Estimates, from a fitted model

compound | ML-estimated band-gap energy [electronvolts]
KTiCu3Se4 is 1.77
La0.9In0.1As0.6Sb0.4 is 0.25
TlFeTeO (#129) is 0.57
SrCdGeSe4 is 2.45
Sr2GeTe4 is 0.93
Na2ZnSi0.67Ge0.33Se4 is 2.57
CsCr3Cl10 is 2.33
Tb2EuZnH10 is 1.90